Estimated by a model fitted to DFT

1. Au(110) [Fm-3m] on LuNbO₄(110) [C2/c]: estimated r²SCAN+rVV10 (remark: this method failed a lab check: work of separation) work of separation 0.85 J/m²
2. Fm-3m YSe(100) on I4/mmm La2BiO2(101): estimated r²SCAN+rVV10 work of separation 1.08 J/m²
3. P63/mmc Hf(0001) on Fm-3m NbN(100): estimated r²SCAN+rVV10 work of separation 3.87 J/m²
4. Ta-terminated ε-TaN-structured TaN(0001) with a Rh(001) overlayer: estimated r²SCAN+rVV10 (remark: this method has passed no lab check, and failed one on pairs that react) work of separation 6.75 J/m²
5. BaF₂(110) [Fm-3m] on Ag₃PO₄(110) [P-43n]: estimated r²SCAN+rVV10 work of separation 0.77 J/m²
6. GeSe(100) [Pnma] on YNiBi(100) [F-43m]: estimated r²SCAN+rVV10 work of separation 1.14 J/m²
7. Fm-3m Ni(111) on Pbam PbZrO3(100): estimated r²SCAN+rVV10 (remark: this method failed a lab check: work of separation) work of separation 1.01 J/m²
8. Al(111) [Fm-3m] on Co(10-11) [P6₃/mmc]: estimated r²SCAN+rVV10 work of separation 4.13 J/m²
9. I41/a SrWO4(001) on R-3c Ga2O3(10-11): estimated r²SCAN+rVV10 work of separation 1.04 J/m²
10. TaGe₂(10-10) [P6₂22] on V₃B₂(110) [P4/mbm]: estimated r²SCAN+rVV10 work of separation 4.28 J/m²
11. WC(10-10) [P-6m2] on CdSnAs₂(110) [I-42d]: estimated r²SCAN+rVV10 (remark: this method failed a lab check: work of separation) work of separation 1.69 J/m²
12. CaHCl(001) [P4/nmm] on Bi₂Se₃O₁₀(110) [C2/c]: estimated r²SCAN+rVV10 work of separation 0.32 J/m²
13. ZrSi(001) [Cmcm] on BaSb₂O₆(10-11) [P-31m]: estimated r²SCAN+rVV10 (remark: this method failed a lab check: work of separation) work of separation 2.46 J/m²
14. In(001) [I4/mmm] on W(110) [Im-3m]: estimated r²SCAN+rVV10 work of separation 2.79 J/m²
15. LuRh₂(110) [Fd-3m] on LaCuO₃(11-20) [R-3c]: estimated r²SCAN+rVV10 work of separation 4.53 J/m²
16. BaAg₅(0001) [P6/mmm] on WN(10-10) [P-6m2]: estimated r²SCAN+rVV10 work of separation 1.45 J/m²
17. TaP(101) [I4₁md] on Al(100) [Fm-3m]: estimated r²SCAN+rVV10 work of separation 2.74 J/m²
18. V₂O₅(001) with a Pt(111) overlayer: estimated r²SCAN+rVV10 (remark: this method failed a lab check: a work of adhesion's change between two substrates) work of separation 0.7 J/m²
19. Sr₃SiO(001) [Pnma] on Tl₂PtCl₆(110) [Fm-3m]: estimated r²SCAN+rVV10 work of separation 1.81 J/m²
20. V₃Sn(111) [Pm-3n] on MgAl₂C₂(0001) [P-3m1]: estimated r²SCAN+rVV10 (remark: this method failed a lab check: work of separation) work of separation 2.91 J/m²
21. MgAl₂O₄(111) [Fd-3m] on SrCO₃(001) [Pnma]: estimated r²SCAN+rVV10 work of separation 2.05 J/m²
22. NbAs(001) [I4₁md] on TiSb₂(101) [I4/mcm]: estimated r²SCAN+rVV10 work of separation 3.37 J/m²
23. Pt₂Si(101) [I4/mmm] on SrWO₄(112) [I4₁/a]: estimated r²SCAN+rVV10 (remark: this method failed a lab check: work of separation) work of separation 0.67 J/m²
24. NiS(02-21) [R3m] on GeTe(11-20) [R3m]: estimated r²SCAN+rVV10 (remark: this method failed a lab check: work of separation) work of separation 0.76 J/m²